NdAs3O9 (space group C222_1), (010) surface plane, from the bulk band edges | ML-r2SCAN meta-GGA (remark: 4f levels left out) | ionization energy 9.79 eV
Ba2TiO2S2 (space group C2/m), (001) surface plane, from the bulk band edges | ML-r2SCAN meta-GGA | ionization energy 4.55 eV
trigonal HfMo2O8 (space group P-31c), (0001) surface plane, from the bulk band edges | ML-r2SCAN+rVV10 | ionization energy 9.32 eV
MgAl2SiAs4 (space group I-42m), (001) surface plane, from the bulk band edges | ML-HSE06 hybrid DFT | ionization energy 5.88 eV
Sr2P7Br (space group P21/m), (100) surface, from the bulk band edges | ML-r2SCAN+rVV10 | ionization energy 4.86 eV
SnSe2 (space group P2/m), (111) surface, from the bulk band edges | ML-HSE06 hybrid DFT | ionization energy 6.29 eV
Fr3MgH5 (space group I4/mcm), (101) surface plane, from the bulk band edges | ML-HSE06 hybrid DFT | ionization energy 4.10 eV
ZrF5 (space group I4/m), (101) surface plane, from the bulk band edges | ML-HSE06 hybrid DFT | ionization energy 11.55 eV
Sc6SeS12 (space group R-3), (11-20) surface plane, from the bulk band edges | ML-r2SCAN meta-GGA | ionization energy 5.63 eV
MgSc2S4 (space group Pbam), (010) surface plane, from the bulk band edges | ML-HSE06 hybrid DFT | ionization energy 6.58 eV
GaPbO3 (space group P-31m), (10-10) surface, from the bulk band edges | ML-r2SCAN meta-GGA | ionization energy 6.00 eV
alpha-BiTaO4, (100) surface plane, from the bulk band edges | ML-HSE06 hybrid DFT | ionization energy 7.32 eV
Sr2VFeN4 (space group Pmn21), (001) surface, from the bulk band edges | ML-HSE06 hybrid DFT | ionization energy 3.11 eV
Mg2GeO4 (space group Fd-3m), (100) surface plane, from the bulk band edges | ML-r2SCAN meta-GGA | ionization energy 9.29 eV
Sc2TiO5 (space group Pnma), (001) surface plane, from the bulk band edges | ML-HSE06 hybrid DFT | ionization energy 7.91 eV
SrMn2F6 (space group C2/m), (11-3) surface plane, from the bulk band edges | ML-r2SCAN+U | ionization energy 5.96 eV
Sr2SnF8 (space group C2/m), (20-1) surface plane, from the bulk band edges | ML-r2SCAN meta-GGA | ionization energy 9.40 eV
Ca2YMoO6 (space group C2/m), (310) surface plane, from the bulk band edges | ML-r2SCAN+U | ionization energy 4.55 eV
MnP4 (space group P-1), (111) surface, from the bulk band edges | ML-r2SCAN meta-GGA | ionization energy 5.22 eV
GeTe7Se8O32 (space group P1), (011) surface plane, from the bulk band edges | ML-HSE06 hybrid DFT | ionization energy 7.42 eV
CuMg14NiO16 (space group P4/mmm), (113) surface plane, from the bulk band edges | ML-r2SCAN+U | ionization energy 4.01 eV
SrNd2ZnO5 (space group Pnma), (010) surface plane, from the bulk band edges | ML-HSE06 hybrid DFT (remark: 4f levels left out) | ionization energy 4.81 eV
ordered K2SnHgTe3.5S0.5 (space group C2/c), (40-1) surface plane, from the bulk band edges | ML-r2SCAN+rVV10 | ionization energy 4.91 eV
ordered CdSe0.25S0.75 (space group R3m), (11-20) surface plane, from the bulk band edges | ML-r2SCAN+rVV10 | ionization energy 6.02 eV